Properties predicted by machine learning for possibly hypothetical materials (not calculations):

Calculations on Zr3AlTe (P21/m) with ML-r²SCAN+rVV10 yield a formation energy per atom including spin-orbit coupling of -0.62 eV atom⁻¹.